# A fitted model's guesses for known or invented materials (not first-principles results)

compound & symmetry & method & electron effective mass m* [mₑ] \\
\hline
ZnCd3(SeO3)4 & No. 2 & ML-DFT-r2SCAN & 1.74 \\
K4Cd3InBr13 & No. 1 & ML-r²SCAN+rVV10 & 0.61 \\
ZrCdGe2Br8 & No. 63 & ML-r²SCAN+rVV10 & 1.72 \\
Rb2KTlBr4 & No. 10 & ML-r²SCAN+rVV10 & 0.59 \\